Estimates, from a fitted model

% LiCu3NbTe4: ML-estimated bandgap = 1.59 electronvolts